| formula | space group | case | functional | remark | result |
|---|---|---|---|---|---|
| GaAs(100) covered by CrP2 | - | - | ML-r²SCAN with HSE06 band edges | this method failed a lab check | E_c − E_F at the interface 0.74 eV |
| (210) Ti6ONb2 surface | Pnnm | - | ML-r²SCAN+rVV10 | - | surface energy per unit area 2.44 J m⁻² |
| Ag | - | dilute Si impurity | ML-DFT-r2SCAN | - | solution energy referenced to the solute's elemental chemical potential 0.88 eV |
| Ga3CO2 | C2/c | - | ML-DFT-r2SCAN | - | electron-phonon resistivity at 300 K 28.0 micro-ohm cm |
| Si(111) covered by Pt2Ge | - | - | ML-r²SCAN with HSE06 band edges | this method failed a lab check | E_c − E_F at the interface 0.73 eV |
| (010) In4IrCoSr2 surface | Amm2 | - | ML-DFT-r2SCAN | - | surface energy per unit area 0.87 J m⁻² |
| Al7K3Ge3Sb6P2 | C222 | - | ML-r²SCAN and r²SCAN+rVV10 | - | low-frequency dielectric constant 13.3 |
| Ca2Ni3Ge5 | Ibam | Ge migration by the interstitial mechanism, path: the easiest | ML-r²SCAN on a learned potential's paths | - | diffusion barrier 0.27 eV |
| Sr10(AsO4)6S | P-3 | - | ML-DFT-HSE06 | - | high-frequency dielectric constant ε_∞ 2.96 |
| (0001) ordered In0.875Ga0.125Se surface | P6_3mc | - | ML-DFT-r2SCAN | - | ionization potential 5.86 eV |
| ordered Sr0.5Ca1.5CrCu2W3O16 | P-1 | Li_Ca | ML-r²SCAN with HSE06 band edges | further charges may be stable | transition level ε(0/-) measured from the VBM 1.11 eV |
| BaTmCuS3 | Pnma | - | ML-DFT-r2SCAN | 4f levels left out | predicted bandgap energy 1.31 eV |